Wherever a method is named below, the value is a machine-learned estimate of what it would give, not a calculation or measurement. Some random noise has been added.

[ML-r2SCAN+rVV10] The film-substrate work of separation (including relaxation, with the impurity remaining on the surface where it is more stable) for Sn(100) bonded to rock salt-structured NbC(001) with an amount of B equivalent to 1/3 ML in between (remark: this method has passed no lab check, and failed one on pairs that react) is 1.49 J m-2.
This section concerns the Au(001)-on-Al-terminated 211 MAX-structured Nb2AlC(0001) interface carrying a sheet density of 5.0e14 F atoms per cm² (remark: this method has passed no lab check, and failed one on pairs that react), whose film-substrate work of separation (including relaxation, with the impurity remaining on the surface where it is more stable) in ML-r2SCAN+rVV10 is about 2.0 J m-2.
According to ML-r2SCAN+rVV10, the relaxed film-substrate work of separation for the Au(111)/Ga2O3(11-20) (corundum type) stack with an amount of O equivalent to 0.82 ML between the layers (remark: this method failed a lab check: a work of adhesion's change between two substrates) equals 0.81 J m-2.
The ML-r2SCAN+rVV10 number for the film-substrate work of separation (including relaxation, with the impurity remaining on the surface where it is more stable) of the Sn(100)-on-rock salt-structured ZrN(110) interface carrying 7.9e14 F atoms per square centimetre (remark: this method has passed no lab check, and failed one on pairs that react) is 0.7 J m-2.
We report the ML-DFT-r2SCAN impurity-modified work of separation for In(101) on ZrO2(001) (baddeleyite type) with 4.5e14 atoms/cm² of B trapped beneath the film (remark: not checked against measurements) as 0.1 J m-2.
ML-r2SCAN+rVV10 work of separation after relaxation for the Cr(110)-on-bixbyite-structured Y2O3(110) interface carrying N at a dose of 1.1e15 cm^-2 (remark: this method failed a lab check: a work of adhesion's change between two substrates): about 0.9 J m-2.
Evaluating the impurity-modified work of separation for TaN(10-11) (ε-TaN type) coated with Os(0001), with 6.3 atoms/nm² of Cl at the boundary (remark: not checked against measurements) with ML-DFT-r2SCAN gives 0.08 J m-2.
Checked the ML-r2SCAN+rVV10 relaxed work of adhesion for Ru(0001) deposited over Mg at a dose of 4.5e14 cm^-2 on Si3N4(10-10) (β-silicon nitride type) (remark: this method failed its lab check) and got 3.5 J m-2.
Next is a layer of Mo(110) on a substrate of orthorhombic perovskite-structured LaScO3(001) with N at a dose of 8.6e14 cm^-2 sandwiched between them (remark: this method failed a lab check: a work of adhesion's change between two substrates), where ML-r2SCAN+rVV10 puts the relaxed separation work at about 1.85 J m-2.
ML-r2SCAN+rVV10 work of separation (relaxed, with the impurity staying on whichever surface gives the lower energy) for a layer of NiAl(110) on a substrate of rutile-structured MgF2(110) with 5.1 atoms/nm² of O sandwiched between them (remark: this method failed a lab check: a work of adhesion's change between two substrates): 0.7 J m-2.
For the impurity-modified work of separation for a film of TiAl(101) on TaN-terminated ε-Fe2N-structured Ta2N(11-21) with Mg at a coverage of 0.88 ML at the interface (remark: this method has passed no lab check, and failed one on pairs that react), the ML-r2SCAN+rVV10 value is 1.89 J m-2.
